Estimated by a model fitted to DFT

Cmcm CrB(111) on I4/mcm Ta2Ni(101)
functional: ML-r²SCAN+rVV10
work of separation: 5.23 J/m²

film of CsCl-type NdHg(111) on rhombohedral Al₂O₃(0001)
functional: ML-r²SCAN+rVV10
remark: this method failed a lab check: work of separation
work of separation: 1.82 J/m²

film of cubic LaPt₂(110) on hexagonal TaSi₂(101̄0)
functional: ML-r²SCAN+rVV10
work of separation: 2.89 J/m²

Ca-terminated CaTiO₃(010) with a Pt₃Sn(111) overlayer
functional: ML-r²SCAN+rVV10
remark: this method failed a lab check: a work of adhesion's change between two substrates
work of separation: 1.05 J/m²